Machine-learning estimates, not calculations

We ran estimated r2SCAN+rVV10 on Pm-3m Ti3AlN(110) on F-43m AlAs(110) (remark: this method failed a lab check: work of separation) and found that its work per unit area to separate the interface into two free surfaces is 2.89 J m⁻².

We ran estimated r2SCAN+rVV10 on P4/mmm PdHg(101) on Pnma PbBr2(100) (remark: this method failed a lab check: work of separation) and found that its work per unit area to separate the interface into two free surfaces is 0.38 J m⁻².